Estimates, from a fitted model

# ML-estimated elastic constant C11 [GPa]; ML-estimated bulk modulus [GPa]
AlGa3P4 = 137 87
Zn3Al2Ge3O12 = 269 172
RbSr3Cl3BrF9 = 51 31.8
Zr0.99Hf0.01Br3.23 = 28.5 15.2
BaNdBr5 = 47.6 27.1
MgGa10S16 = 72 49.4
EuTi0.88Nb0.12O3 = 309 180
Ca5IrAu2 = 73 49.3
MnBrF = 73 36.9
Ta0.22W0.78 = 473 287
Fe2Cu3Si3O12 = 233 133
IrO3 = 263 129
Rb9LiGe6Br22 = 27.4 12.2
Al5Mo4 = 317 174
CoWF6 = 47.5 22.5
Cs2AgBiF6 = 73 43.8